Machine-learning estimates (not calculations)

ML-DFT (r2SCAN) run on Nb6GaV intermetallic [Pm-3] finished: luminous transmittance of a 10 nm thick film = 16 %
ML-DFT (r2SCAN) run on Zr2Ti3Nb intermetallic [R-3m] finished: interband ε2 at 2 eV = 27
ML-DFT (r2SCAN) run on WLaSbO6 [Pna21] finished: n-type DOS effective mass = 4 m₀
ML-DFT (r2SCAN) run on VCoRuRh intermetallic [Pmmm] finished: lowest plasmon energy ħω_pl = 10 eV
ML-DFT (r2SCAN) run on Sc8CoCu2 intermetallic [C2/m] finished: interband ε2 at 0.5 eV = 44
ML-DFT (r2SCAN) run on Pd3Pt3BBi2 [P-62m] finished: optical dielectric constant (imaginary part, 633 nm) = 25
ML-DFT (r2SCAN) run on V2Rh3Cu3 [P-6m2] finished: asymptotic Curie temperature = 52 K
ML-DFT (r2SCAN) run on SrCaScCu intermetallic [Amm2] finished: lowest plasmon energy ħω_pl = 9 eV
ML-DFT (r2SCAN) run on PdSr2 intermetallic [Cmce] finished: density ρ = 4.1 g cm⁻³
ML-DFT (r2SCAN) run on K3MgH5 [I4/mcm] finished: polaron-renormalised hole mass = 3.5 m₀
ML-r²SCAN+U+rVV10 shifted to the HSE06 gap run on S2CoBr6 [Cmm2] finished: ideal solar cell efficiency η (thickness L = 0.5 μm, direct absorption) = 12 %
ML-DFT (r2SCAN) run on scandium titanium gold phosphide (ScTiAu4P2) [P4/mmm] finished: interband ε2 at 2 eV = 21
ML-DFT (r2SCAN) run on barium ruthenium selenide (Ba6Ru5Se) [Immm] finished: real part of the relative permittivity at 633 nm = 5
ML-r²SCAN+SOC run on Ag3PF6Br2 [C2/m] finished: spin-splitting coefficient αCB = 0.000 eV Å
ML-r²SCAN+SOC run on BaZnGe2N4 [Pbca] finished: valence-band spin splitting = 0.0 meV
ML-DFT (r2SCAN) run on (20-1)-oriented Gd3ONS2 surface [C2/m] finished: filled surface-state level above Ev = 0.26 eV